crystal  space group  case  theory  result
AlNbPd  I4mm  -  ML-r²SCAN  resistivity times mean free path along worst axis 17.5 ×10⁻¹⁶ Ω m²
O34Sn4Te3Ti9Zn3  R3  -  ML-r²SCAN  cohesive energy with spin-orbit coupling 5.36 eV/atom
Ag5SbS4(010) (Cmc21)/Al4C3(0001) (R-3m) interface, lattice match 2  -  -  ML-r2SCAN+rVV10 with HSE06 band edges  conduction offset (film less substrate) -1.55 eV
BaBe6Pt  P6/mmm  -  ML-r²SCAN  bulk over shear modulus 1.69
Cu2LiSc3Te6  C2/m  -  ML-r2SCAN+rVV10 shifted to the HSE06 gap  birefringence at 589 nm 0.44
MnSnF6  C2/m  -  ML-r2SCAN+U  hydrostatic bulk modulus 19 GPa
barium dititanate  I4/m  T = 300 K  ML-r²SCAN  frequency below which heat is carried (90%) 357 cm-1
Sc2ZnZr  P4/mmm  -  ML-r²SCAN  mean interband ε2 from 800 to 2500 nm 36.2
Pd7Rh4  P-6m2  -  ML-r²SCAN  rms Fermi velocity 3.40 ×10⁵ m/s
CuTb2Zr  P4/mmm  -  ML-r²SCAN  plasmonic quality −ε1/ε2 at 633 nm 0.34
RhTaZn  P63/mmc  -  ML-r²SCAN  absorption of a small sphere in water (700 to 1350 nm) 4.81 μm²/μm³
Se4Sn4Ti  I-42m  -  ML-r²SCAN  mean longitudinal polar phonon 18.6 meV